| Compound | Symmetry | Method | Result |
|---|---|---|---|
| Ca2AlO2(AsO4) | Cmc21 | ML-HSE06, on the structure from r²SCAN | optical dielectric constant ε∞ calculated with HSE06 2.80 |
| Ba3Er2O6 | I4/mmm | ML-r2SCAN | clamped-ion dielectric permittivity ε(∞) 3.88 |